1. amorphous 56SnO2-23ZnO-21HfO2 (mol%): ML-r2SCAN meta-GGA (remark: a learned potential made the glass) ε_s 15.6
2. NaLa3Y3In3Te14 [P31m], temperature: 300: ML-r2SCAN meta-GGA average lattice thermal conductivity κ_L at 300 K without isotope scattering (Boltzmann transport equation, r2SCAN) 1.09 W m-1 K-1
3. SrV2Te2O10 [P-1], at 300 K: ML-r2SCAN+U isotopically pure lattice thermal conductivity 2.16 W m-1 K-1
4. CaCdCl4 [P2/m], temperature: 300: ML-r2SCAN+rVV10 average lattice thermal conductivity κ_L at 300 K without isotope scattering (Boltzmann transport equation, r2SCAN) 2.09 W m-1 K-1
5. Mg2Sn(111)/PtS2(0001): ML-r2SCAN+rVV10 (remark: this method failed a lab check) interfacial work of separation 0.68 J m⁻²
6. Hf3NS2 [P63/mmc]: ML-r2SCAN meta-GGA shear elastic modulus 103 GPa
7. monolayer HfSe2/VN(100) interface: ML-r2SCAN+rVV10 unrelaxed work of separation W_sep 0.64 J m⁻²
8. AlxGa1−xSb (x = 0.875)–In0.25Ga0.75As0.125P0.875 heterointerface, strained to In0.125Al0.875As (001): ML-HSE06+SOC (remark: this method failed a lab check) E_c(second layer) - E_c(first layer) 0.06 eV
9. 4H-SiC/amorphous Ca2Sm2O5 interface: ML-r2SCAN with hybrid band edges (remark: a learned potential made the glass; this method failed a lab check; 4f levels left out) electron injection barrier -0.47 eV
10. WCr3 [Fm-3m], (100) surface plane: ML-r2SCAN meta-GGA work function Φ 3.87 eV
11. BaCu2O3 [Cmmm], neutral O vacancy defect (VO), in the oxygen-rich limit: ML-r2SCAN meta-GGA ΔE_f 2.45 eV
12. Ti3Zn [Pm-3n], (211) surface: ML-r2SCAN meta-GGA work function Φ 3.75 eV